ML estimates for possibly hypothetical materials (not calculations).

[ML-r²SCAN+D4] Sb2Se (P21/m): bulk modulus = 26.0 GPa
[ML-r²SCAN+rVV10] BaIr4Se12 (Im-3): formation energy = -0.57 eV per atom
[ML-DFT-r2SCAN] TcTi3/a-HfO2 interface (remark: a learned potential made the glass; this method failed a lab check): effective work function = 3.59 eV
[an ML model of the study of adsorption in HSE06+D4 (starting from r²SCAN's structures)] InAs(110) surface (F-43m, #216): adsorption energy of CO by HSE06+D4 = -0.32 eV
[ML-DFT-r2SCAN] Gd24Ga7SbO48 (Cm), (11-1) surface: surface energy = 1.03 J/m²
[ML-r²SCAN+rVV10] ordered BiTe0.5S2.5 (Cmcm, #63), neutral sulfur vacancy, S-rich: formation energy = 0.43 eV
[ML-DFT-r2SCAN] ZrTiNi2Zn2Al2 (R3m, #160): formation energy = -0.50 eV per atom
[ML-r²SCAN, quasi-harmonic to first order] Ca8TiPd3O16 (Pbca, #61): mean linear thermal expansion at 300 K by r2SCAN = 9.1 10⁻⁶/K
[ML-r²SCAN+rVV10] Mg(0001)/RhSi(001) interface (remark: this method failed a lab check): work of separation = 2.10 J/m²
[ML-r²SCAN+rVV10] cubic CaS(100) on a fluorite CaF2(111) substrate (remark: this method failed a lab check): work of separation = 0.58 J/m²
[ML-HSE06 with spin–orbit coupling] Al0.0625In0.9375P/AlSb0.625P0.375 heterojunction grown on InAs0.625P0.375(110) (remark: this method failed a lab check): hole barrier from the first layer into the second = -0.44 eV
[ML-HSE06 with spin–orbit coupling] AlSb/In0.8125Al0.1875As0.75Sb0.25 heterojunction grown on GaSb(001) (remark: this method failed a lab check): electron barrier from the first layer into the second = -1.11 eV